Crystal & Space group & Method & Spin-splitting strength α in the conduction band [eV Å] \\
\hline
rubidium thallium indium bromide Rb2TlInBr4 & P2/m & ML-r²SCAN + spin-orbit coupling & 0.000 \\